compound, theory, remark, effective work function [eV]
"amorphous HfSiO4 with an Al3Zr metal gate, with 4.5 O/nm² at the interface", ML-r²SCAN, a learned potential made the glass; this method failed a lab check, 3.90
CoPt on amorphous HfO2, ML-r²SCAN, a learned potential made the glass; this method failed a lab check, 4.81
crystalline Mo3Ta on amorphous HfSiO4, ML-r²SCAN, a learned potential made the glass; this method failed a lab check, 4.22
amorphous ZrO2 with a largely disordered AuRu metal gate, ML-r²SCAN, a learned potential made the glass; this method failed a lab check, 4.77